Surrogate-model predictions

When HfMo2(111) on top of TcP3(100) is calculated with ML-r2SCAN+rVV10 (remark: this method failed a lab check: work of separation), the work of separation is 4.4 J/m².
When NbP(001) on top of CaZnF4(001) is calculated with ML-r2SCAN+rVV10 (remark: this method failed a lab check: work of separation), the work of separation is 1.7 J/m².
When Pt(100) on top of BaMoO4(001) is calculated with ML-r2SCAN+rVV10 (remark: this method failed a lab check: work of separation), the work of separation is 0.9 J/m².
We ran ML-r2SCAN+rVV10 on NbIr(100) on top of LaCrO3(001) (remark: this method failed a lab check: work of separation) and found that its work of separation is 3.3 J/m².
When Pm-3m Cu3Au(100) on P21/c Pd7Se2(10-1) is calculated with ML-r2SCAN+rVV10, the work of separation is 3.3 J/m².
We ran ML-r2SCAN+rVV10 on B(10-11) on top of Ge2Sb2Te5(0001) and found that its work of separation is 1.7 J/m².
When Ti2O(0001) on top of CoAl(110) is calculated with ML-r2SCAN+rVV10, the work of separation is 4.8 J/m².
We ran ML-r2SCAN+rVV10 on K3OI(100) on top of Er2O2Se(01-11) and found that its work of separation is 0.7 J/m².
We ran ML-r2SCAN+rVV10 on Im-3m Ta(110) on Fm-3m Ni(100) and found that its work of separation is 5.2 J/m².
We ran ML-r2SCAN+rVV10 on Al(100) on top of BaSiF6(11-20) (remark: this method failed a lab check: work of separation) and found that its work of separation is 0.2 J/m².
When ThTe(100) on top of Ag(100) is calculated with ML-r2SCAN+rVV10, the work of separation is 2.5 J/m².
We ran ML-r2SCAN+rVV10 on Ir(100) on top of YRh2(111) and found that its work of separation is 4.9 J/m².
When InF3(10-14) on top of NaNO3(10-14) is calculated with ML-r2SCAN+rVV10, the work of separation is 1 J/m².
We ran ML-r2SCAN+rVV10 on Ca2V2O7(100) on top of hexagonal CdS(11-20) and found that its work of separation is 0.8 J/m².
When IrO2(100) on top of Bi2Al4O9(010) is calculated with ML-r2SCAN+rVV10 (remark: this method failed a lab check: work of separation), the work of separation is 1 J/m².
When P63mc MoN(10-10) on R-3m Ba2NF(10-14) is calculated with ML-r2SCAN+rVV10 (remark: this method failed a lab check: work of separation), the work of separation is 2 J/m².
When LaTe(100) on top of LiTl(100) is calculated with ML-r2SCAN+rVV10, the work of separation is 0.9 J/m².
We ran ML-r2SCAN+rVV10 on CuPd(110) on Pb-ended PbTiO3(100) (tetragonal perovskite structure) (remark: this method failed a lab check: a work of adhesion's change between two substrates) and found that its work of separation is 1.1 J/m².
When I-42d AgInS2(110) on P-3m1 CaMg2N2(10-11) is calculated with ML-r2SCAN+rVV10, the work of separation is 0.8 J/m².
When R-3m Y2C(10-14) on P-3m1 Ta2C(0001) is calculated with ML-r2SCAN+rVV10, the work of separation is 3 J/m².
We ran ML-r2SCAN+rVV10 on TiAl(101) on top of Nb3S4(10-10) and found that its work of separation is 2.1 J/m².
When Cr3Si(111) on top of Ti2InN(0001) is calculated with ML-r2SCAN+rVV10, the work of separation is 5.3 J/m².
When CuPd(110)/zircon-type ScPO4(100) is calculated with ML-r2SCAN+rVV10 (remark: this method failed a lab check: a work of adhesion's change between two substrates), the work of separation is 0.8 J/m².
When HgCdTe2(001) [zincblende (100)] on top of CoF2(100) is calculated with ML-r2SCAN+rVV10, the work of separation is 0.4 J/m².
We ran ML-r2SCAN+rVV10 on TaMoN(001) on top of Co2MnSi(111) and found that its work of separation is 2.7 J/m².
When Hf5Si3(10-10) on top of Hf5Te4(110) is calculated with ML-r2SCAN+rVV10, the work of separation is 2.3 J/m².
We ran ML-r2SCAN+rVV10 on Pd7Se2(001) on top of Ta3N5(001) (remark: this method failed a lab check: work of separation) and found that its work of separation is 1.9 J/m².
We ran ML-r2SCAN+rVV10 on HfSi2(021) on top of TmMg(110) and found that its work of separation is 3 J/m².
When Zr5Te4(110) on top of HoTl(100) is calculated with ML-r2SCAN+rVV10, the work of separation is 1.8 J/m².
We ran ML-r2SCAN+rVV10 on HfS2(0001) on top of TlAsS2(001) and found that its work of separation is 0.3 J/m².
We ran ML-r2SCAN+rVV10 on Ti2InN(0001) on top of Ta5B6(010) and found that its work of separation is 5.9 J/m².
We ran ML-r2SCAN+rVV10 on Pnma GaO2H(100) on I4/mmm Ba2ZrO4(001) and found that its work of separation is 0.9 J/m².